ML-DFT (r2SCAN) gives a Ta<sub>3</sub>Ir gate electrode on HfSiO<sub>4</sub> (remark: a learned potential made the glass; this method failed a lab check) a gate electrode EWF of 4.2 eV.